Output of a DFT surrogate for real and hypothetical materials (not simulated directly)

amorphous La0.88Te0.12O0.62N0.62 was studied in ML-r2SCAN+rVV10 (remark: a learned potential made the glass), where its Young's modulus (Y) equals 67 GPa.